Q: What does ML-r2SCAN+rVV10 give for LiAlTeSe in Cc?
A: The K_0 is 36 GPa.

Task: estimate the ML-r2SCAN with HSE06 band edges result for BAs(001) contacted by FeB4 (remark: this method failed a lab check).
Answer: electron injection barrier 1.2 eV

Task: estimate the ML-r2SCAN+rVV10 result for the Ir(110)/ML Bi2Te3 junction.
Answer: work of adhesion W_adh for rigid separation 3.1 J m-2

Q: What does ML-r2SCAN meta-GGA give for Zr10Sn3Sb2Pb3 in P63/mcm, No. 193?
A: The predicted bandgap energy is 0.0 eV.

Q: What does ML-r2SCAN meta-GGA give for a neutral S vacancy in AgCu2PS4 in I-42m (S-rich)?
A: The formation energy E_f is 1.6 eV.

Task: estimate the ML-HSE06 hybrid DFT result for Ca5Sn3F in I4/mcm, No. 140.
Answer: predicted bandgap energy 0.0 eV

Q: What does ML-r2SCAN+rVV10 give for orthorhombic Cd2GeAs4(100) covered by orthorhombic ScAlN2(110) [wurtzite (10-10)] (remark: this method failed a lab check)?
A: The work of separation W_sep is 1.1 J m-2.

Task: estimate the ML-r2SCAN+rVV10 with HSE06 band edges result for Pb(111) on MgSiN2(100) (β-NaFeO2 structure).
Answer: electron injection barrier 3.3 eV